ZrGa on InGaP2(110) / ML-DFT (r2SCAN) / interface energy -0.1 J/m²
Ta5B6/AlN (000-1) stack / ML-DFT (r2SCAN) / interface energy 2.9 J/m²
ErAu/BP (001) stack / ML-DFT (r2SCAN) / interface energy 0.4 J/m²
Ti3Ir/4H-SiC (0001) stack / ML-DFT (r2SCAN) / interface energy 0.8 J/m²
PtGe2/Si (100) stack, with Ti segregated at the interface / ML-DFT (r2SCAN) / interface energy 0.4 J/m²
Lu/ZnO (10-10) stack / ML-DFT (r2SCAN) / interface energy -7.1 J/m²
Rh3Se8/Ga2AsSb (001) stack / ML-DFT (r2SCAN) / interface energy 0.4 J/m²
VP4/Si (111) stack, with Sb segregated at the interface / ML-DFT (r2SCAN) / interface energy 1.1 J/m²
PdSn/Si (110) stack / ML-DFT (r2SCAN) / interface energy 0.7 J/m²
ErAu/Si (110) stack / ML-DFT (r2SCAN) / interface energy 0.5 J/m²
Cr3Si on AlP(110) / ML-DFT (r2SCAN) / interface energy 2.1 J/m²
CaGe on 4H-SiC(000-1) / ML-DFT (r2SCAN) / interface energy 1.8 J/m²
Mg/In2AsP (110) stack / ML-DFT (r2SCAN) / interface energy -0.5 J/m²
Pt2Ge/SiGe (100) stack / ML-DFT (r2SCAN) / interface energy -0.2 J/m²
VSn2 on Cd2SeTe(001) / ML-DFT (r2SCAN) / interface energy 0.5 J/m²
LaSi/AlSb (001) stack / ML-DFT (r2SCAN) / interface energy -0.2 J/m²